According to ML-r²SCAN, orthorhombic Li₂O₂Sn in P2₁2₁2₁, no. 19 has a Debye temperature θ_D of 367 K. According to ML-r²SCAN, tetragonal Ag₂SrZn₂ in P4/nmm, no. 129 has a Debye temperature θ_D of 172 K.